Machine-learning estimates for materials that may not exist:

[ML-DFT-r2SCAN] a-Fe65Co21P10Nb4 (remark: a learned potential made the glass; the modulus is about 15% above a fully relaxed glass's): modulus of elasticity in tension = 151 GPa
[ML-DFT-HSE06] Cr1 F6 Rb1 Sr1 (Imma, orthorhombic), (110) surface, from the bulk band edges: E_vac − E_VBM = 7.07 eV
[ML-r²SCAN+rVV10] amorphous Sn66Zn31Zr3 oxide (remark: a learned potential made the glass): energy of formation ΔE_f = -1.77 eV per atom
[ML-r²SCAN+rVV10 with HSE06 band edges] CuInS2(101) covered by Ge(100): ΔE_v (Ge relative to CuInS2) = 0.86 eV